Fe3Si(111) (Fm-3m)/ZrO2(110) (P2_1/c) by ML-r2SCAN+rVV10 with HSE06 band edges (remark: this method failed a lab check) -> φBn 1.32 eV
Fm-3m TiN(100) on I-42d MgGeP2(110) by ML-r2SCAN+rVV10 with HSE06 band edges (remark: this method failed a lab check) -> φBn 1.08 eV
YSe(100) (Fm-3m)/Ag2O(110) (Pn-3m) by ML-r2SCAN+rVV10 with HSE06 band edges (remark: this method failed a lab check) -> φBn 0.01 eV
TaO2(100) (P4_2/mnm)/InSe(0001) (P6_3/mmc) by ML-r2SCAN+rVV10 with HSE06 band edges (remark: this method failed a lab check) -> φBn -0.01 eV
Ni(111) (Fm-3m)/SmSI(0001) (R-3m) by ML-r2SCAN+rVV10 with HSE06 band edges (remark: this method failed a lab check; 4f levels left out) -> φBn 0.53 eV
TaC(100) (Fm-3m)/CdS(10-10) (P6_3mc) by ML-r2SCAN+rVV10 with HSE06 band edges (remark: this method failed a lab check) -> φBn 0.25 eV
Ti5Te4(110) (I4/m)/IrSb3(110) (Im-3) by ML-r2SCAN+rVV10 with HSE06 band edges (remark: this method failed a lab check) -> φBn 0.81 eV
NbAs2(001) (C2/m)/SrS(100) (Fm-3m) by ML-r2SCAN+rVV10 with HSE06 band edges (remark: this method failed a lab check) -> φBn 0.80 eV
ScS(100) (Fm-3m)/C(111) (Fd-3m) by ML-r2SCAN+rVV10 with HSE06 band edges (remark: this method failed a lab check) -> φBn 4.25 eV
NbAu2(10-10) (P6/mmm)/CaO(100) (Fm-3m) by ML-r2SCAN+rVV10 with HSE06 band edges (remark: this method failed a lab check) -> φBn 1.05 eV
ThNi2(10-11) (P6/mmm)/BaGeO3(001) (P2_12_12_1) by ML-r2SCAN+rVV10 with HSE06 band edges (remark: this method failed a lab check) -> φBn 0.34 eV
TmIn3(100) (Pm-3m)/Bi2GeO5(100) (Cmc2_1) by ML-r2SCAN+rVV10 with HSE06 band edges (remark: this method failed a lab check; 4f levels left out) -> φBn 0.66 eV
Ta(110) (Im-3m)/BaMg2As2(0001) (P-3m1) by ML-r2SCAN+rVV10 with HSE06 band edges (remark: this method failed a lab check) -> φBn 0.13 eV
Fm-3m ZrC(100) on P21/c NdCuS2(110) by ML-r2SCAN+rVV10 with HSE06 band edges (remark: this method failed a lab check; 4f levels left out) -> φBn 1.07 eV
NiSi(001) (Pnma)/InVO4(001) (Cmcm) by ML-r2SCAN+rVV10 with HSE06 band edges (remark: this method failed a lab check) -> φBn 0.98 eV
Pr(0001) (P6_3/mmc)/SrZrO3(001) (Pnma) by ML-r2SCAN+rVV10 with HSE06 band edges (remark: this method failed a lab check; 4f levels left out) -> φBn 0.53 eV